# ML estimates for materials that may not exist

Crystal & Symmetry & Theory & Result \\
\hline
Au(110)/single-layer WSi$_2$N$_4$ contact & - & ML-r2SCAN+rVV10 & W$_{ad}$ (unrelaxed) 0.51 J/m² \\
Sr$_2$Zn & I4/mmm & ML-r2SCAN & ω$_p$ 3.98 eV \\